To the reader: each result here is what a machine-learned model estimates the named functional would give, not a calculation or measurement. Some random noise has been added.

The value we adopt for the estimated r2SCAN+rVV10 work of adhesion (energy per area to part the interface into relaxed surfaces, leaving the impurity where the energy is lower) of the Nb(110)/HfO2(-111) (baddeleyite structure) boundary decorated with N at an areal density of 5.7 nm^-2 (remark: this method failed a lab check: a work of adhesion's change between two substrates) is 1.84 J/m2.
Within the estimated r2SCAN approximation, the relaxed work of adhesion for Si-ended caesium chloride-type RuSi(111) coated with Pb(111), with 1.4e15 atoms/cm² of B at the boundary (remark: not checked against measurements) takes the value 0.66 J/m2.
Checked the estimated r2SCAN dopant segregation energy (best interface site relative to the semiconductor interior, negative if the interface is preferred) for Cu at an interstitial site at the plane of contact between amorphous SnO2 and Si(001) (remark: an idealized interface; a learned potential made the glass) and got -0.8 eV.
Modelling one N atom in an interstitial position in the interfacial region of SrSi (relaxed from COD 1538529)/Si(110) (remark: an idealized interface) with estimated r2SCAN, one finds that the interface segregation energy (referenced to the dopant inside the semiconductor, negative if the best interface site attracts it) is about -3.46 eV.
Q: What is the estimated HSE06 binding energy (neutral pair relative to its separate neutral parts, positive if bound) for Pd substituting for Ge with Au substituting for Si as its nearest neighbour in SiGe, ordered as zinc blende (the real alloy is random)? A: 0.8 eV.
For Fe at an interstitial site trapped by the dopant-decorated vacancy Mg4V in silicon, the sequential binding energy (energy with which the preformed neutral cluster holds one further neutral interstitial) expected from estimated HSE06 is about 2.51 eV.
